# Estimates from a network trained on simulations for materials that may not exist

Q: What does ML-DFT (r2SCAN) give for a neutral vacant fluorine site (VF) in trigonal CsPbGaF6 (space group P312, no. 149) (F-rich)?
A: The ΔEf is 5.18 eV.

Q: What does ML-DFT (r2SCAN) give for a neutral vacant calcium site (VCa) in trigonal CaInSi (space group P3m1, no. 156) (Ca-rich)?
A: The ΔEf is 2.12 eV.

Q: What does ML-DFT (r2SCAN) give for a neutral vacant magnesium site (VMg) in triclinic Mg2InGa3O8 (space group P1, no. 1) (Mg-rich)?
A: The ΔEf is 9.48 eV.

Q: What does ML-DFT (r2SCAN) give for a neutral vacant tin site (VSn) in rhombohedral Ba3Sn2S2 (space group R-3m, no. 166) (Sn-rich)?
A: The ΔEf is 1.21 eV.

Task: estimate the ML-DFT (r2SCAN) result for a neutral vacant yttrium site (VY) in cubic YNbFe4 (space group F-43m, no. 216) (Y-rich).
Answer: ΔEf 2.72 eV

Task: estimate the ML-r2SCAN+rVV10 result for a neutral S vacancy in Y5GaS5 (space group C2/m) (S-rich).
Answer: ΔEf 4.86 eV

Q: What does ML-DFT (r2SCAN) give for a neutral vacant silver site (VAg) in monoclinic Ag2CoGaS2Se2 (space group C2, no. 5) (Ag-rich)?
A: The ΔEf is 0.71 eV.

Task: estimate the ML-DFT (r2SCAN) result for a neutral vacant selenium site (VSe) in tetragonal CdHg7Se8 (space group P42/m, no. 84) (Se-rich).
Answer: ΔEf 1.26 eV

Task: estimate the ML-DFT (r2SCAN) result for a neutral Ge vacancy in LiCaGe (space group Pnma) (Ge-rich).
Answer: ΔEf 1.55 eV

Q: What does ML-r2SCAN+rVV10 give for a neutral Te vacancy in AgFeInGaTe4 (space group I-4) (Te-rich)?
A: The ΔEf is 2.30 eV.

Task: estimate the ML-DFT (r2SCAN) result for a neutral vacant oxygen site (VO) in triclinic LiCaTa3O9 (space group P-1, no. 2) (O-rich).
Answer: ΔEf 6.23 eV

Q: What does ML-DFT (r2SCAN) give for a neutral Ta vacancy in SrCuTa2O7 (space group P21/c) (Ta-rich)?
A: The ΔEf is 14.68 eV.